Predictions of a model fitted to DFT for materials that may not exist (not calculations).

crystal	space group	method	surface formation energy [J/m²]
cubic In9Y2Ba(111) surface	Pm-3m	ML-DFT-r2SCAN	0.61